A fitted model's guesses for materials that may not exist.

R-3m Ti5Al2C3(0001) on P-3m1 NiTe2(0001) / ML-r2SCAN+rVV10 (remark: this method failed a lab check) / work per unit area to separate the interface into two free surfaces 2.8 J/m^2
CrBSbRuRh₃(112̄0) slab (P6₃/mmc, hexagonal) / ML-RPBE / adsorption energy of NH₂ calculated with the RPBE functional -0.4 eV